Estimated by a model fitted to DFT

crystal  theory  remark  work of separation [J/m²]
cubic Ba3SnO (110) on top of cubic AlAs (110)  ML-estimated r²SCAN+rVV10  this method failed a lab check: work of separation  0.9
cubic TiC (100) on top of orthorhombic PtGe (011)  ML-estimated r²SCAN+rVV10  -  1.69
I4/mcm TiSb2(101) on P42/mnm SnO2(110)  ML-estimated r²SCAN+rVV10  this method failed a lab check: work of separation  1.48
cubic LiBr (100) on top of triclinic CaGe2O5 (100)  ML-estimated r²SCAN+rVV10  -  0.52
F-43m BP(110) on Pm-3m Ca3SnO(110)  ML-estimated r²SCAN+rVV10  -  1.01
cubic ScAl3 (110) on top of hexagonal YB2 (10-11)  ML-estimated r²SCAN+rVV10  -  2.34
Pnma Ca3AsN(110) on R-3m NaHoS2(0001)  ML-estimated r²SCAN+rVV10  -  1.12
HfSi2 (101) with a Mo (110) overlayer  ML-estimated r²SCAN+rVV10  this method has passed no lab check, and failed one on pairs that react  3.91
monoclinic PaOBr3 (10-1) on top of tetragonal Ca3BN3 (110)  ML-estimated r²SCAN+rVV10  -  0.44
orthorhombic Pd7Se4 (010) on top of CsCl-type NdZn (100)  ML-estimated r²SCAN+rVV10  -  3.26
cubic RuAl (100) on top of zircon-type HfSiO4 (110)  ML-estimated r²SCAN+rVV10  this method failed a lab check: work of separation  1.55
cubic Ba3SnO (110) on top of rhombohedral Ca2AsI (10-14)  ML-estimated r²SCAN+rVV10  this method failed a lab check: work of separation  0.52
hexagonal NiAs (10-10) on top of D0a TaNi3 (100)  ML-estimated r²SCAN+rVV10  -  3.15
fluorite-type PrH2 (111) on top of orthorhombic Sr2PdO3 (101)  ML-estimated r²SCAN+rVV10  this method failed a lab check: work of separation  1
half-Heusler YNiSb (110) on top of rock-salt KH (110)  ML-estimated r²SCAN+rVV10  -  0.84
orthorhombic K2Se3 (010) on top of tetragonal Sr2TiO4 (001)  ML-estimated r²SCAN+rVV10  -  0.49
body-centered tetragonal In (001) on top of cubic HfC (100)  ML-estimated r²SCAN+rVV10  -  1.6
paraelectric BaAl2O4 (0001) on top of rhombohedral MgAl2Se4 (0001)  ML-estimated r²SCAN+rVV10  -  0.3
Fddd TiGe2(010) on P4/mmm NbRu(110)  ML-estimated r²SCAN+rVV10  -  3.54
α-V2C (111) on top of orthorhombic Rb2S5 (001)  ML-estimated r²SCAN+rVV10  this method failed a lab check: work of separation  3.82
body-centered tetragonal In (001) on top of rhombohedral RbNdS2 (10-11)  ML-estimated r²SCAN+rVV10  this method failed a lab check: work of separation  0.39
hexagonal WN (10-10) on top of SiC (100) [F-43m]  ML-estimated r²SCAN+rVV10  this method failed a lab check: work of separation  2.86
cubic Fe (110) on top of rock-salt LiF (100)  ML-estimated r²SCAN+rVV10  this method failed a lab check: work of separation  0.29
orthorhombic Nb2B3 (010) on top of orthorhombic antiperovskite Sr3SiO (010)  ML-estimated r²SCAN+rVV10  this method failed a lab check: work of separation  1.32
Fd-3m TiW(100) [bcc (100)] on I4/mmm Na4OI2(001)  ML-estimated r²SCAN+rVV10  this method failed a lab check: work of separation  0.59
tetragonal BaNb4O6 (100) on top of rhombohedral RbLuSe2 (10-11)  ML-estimated r²SCAN+rVV10  this method failed a lab check: work of separation  1.08
orthorhombic SrCaSi (001) on top of rhombohedral CaCO3 (10-14)  ML-estimated r²SCAN+rVV10  -  0.86
tetragonal Mo3B2 (110) on top of tetragonal Ba2ZnN2 (001)  ML-estimated r²SCAN+rVV10  this method failed a lab check: work of separation  1.85
cubic LaSe (100) on top of tetragonal CuAl2 (211)  ML-estimated r²SCAN+rVV10  -  1.47
bcc W (110) on top of cubic MgSe2 (100)  ML-estimated r²SCAN+rVV10  this method failed a lab check: work of separation  2.56
tetragonal Mo3B2 (201) on top of rhombohedral KErS2 (10-14)  ML-estimated r²SCAN+rVV10  this method failed a lab check: work of separation  1.35
bcc W (111) on top of cubic LaCd (100)  ML-estimated r²SCAN+rVV10  -  3.35